Surrogate-model predictions

{"formula": "TaS3(10-1) [P2_1/m]/RbBr(110) [Fm-3m]", "xc": "surrogate r2SCAN+rVV10", "remark": "this method failed a lab check: work of separation", "work of separation [J/m²]": 0.26}
{"formula": "P4/mmm CuAu(101) on Fm-3m HfN(100)", "xc": "surrogate r2SCAN+rVV10", "work of separation [J/m²]": 2.45}
{"formula": "GeO2(110) [P4_2/mnm]/NaAlF4(010) [Cmcm]", "xc": "surrogate r2SCAN+rVV10", "work of separation [J/m²]": 0.37}
{"formula": "MoO2(101) [P4_2/mnm]/InGaN2(010) [Pmc2_1] [wurtzite (10-10)]", "xc": "surrogate r2SCAN+rVV10", "remark": "this method failed a lab check: work of separation", "work of separation [J/m²]": 1.42}
{"formula": "Fm-3m ScB12(100) on Fm-3m Rh(100)", "xc": "surrogate r2SCAN+rVV10", "work of separation [J/m²]": 5.31}
{"formula": "ScSi(111) [Cmcm]/AlSb(110) [F-43m]", "xc": "surrogate r2SCAN+rVV10", "remark": "this method failed a lab check: work of separation", "work of separation [J/m²]": 1.23}
{"formula": "P4mm BaTiO3(110) on F-43m CuI(100)", "xc": "surrogate r2SCAN+rVV10", "work of separation [J/m²]": 0.49}
{"formula": "Rh(111) on a B-terminated aluminium diboride-type MgB2(0001) substrate", "xc": "surrogate r2SCAN+rVV10", "remark": "this method has passed no lab check, and failed one on pairs that react", "work of separation [J/m²]": 5.35}
{"formula": "NdSb(100) [Fm-3m]/ScN(100) [Fm-3m]", "xc": "surrogate r2SCAN+rVV10", "remark": "this method failed a lab check: work of separation", "work of separation [J/m²]": 0.87}
{"formula": "Zr3Ge(100) [P4_2/n]/Zr5Te4(100) [I4/m]", "xc": "surrogate r2SCAN+rVV10", "work of separation [J/m²]": 1.62}
{"formula": "ScB2(11-20) [P6/mmm]/CdP2(100) [Pna2_1]", "xc": "surrogate r2SCAN+rVV10", "remark": "this method failed a lab check: work of separation", "work of separation [J/m²]": 1.76}
{"formula": "CuMnAs(001) [P4/nmm]/ZrPtGe(001) [Pnma]", "xc": "surrogate r2SCAN+rVV10", "work of separation [J/m²]": 3.25}
{"formula": "Re(0001) on TiAl-ended Ti3AlN(111) (antiperovskite structure)", "xc": "surrogate r2SCAN+rVV10", "remark": "this method has passed no lab check, and failed one on pairs that react", "work of separation [J/m²]": 5.21}
{"formula": "PbSb2O6(11-20) [P-31m]/KCuO2(110) [Cmcm]", "xc": "surrogate r2SCAN+rVV10", "work of separation [J/m²]": 0.41}
{"formula": "Fd-3m YIr2(110) on R-3m Sb(0001)", "xc": "surrogate r2SCAN+rVV10", "work of separation [J/m²]": 2.5}
{"formula": "Ti3Al(0001) [P6_3/mmc]/TaN(10-11) [P-6m2]", "xc": "surrogate r2SCAN+rVV10", "work of separation [J/m²]": 4.23}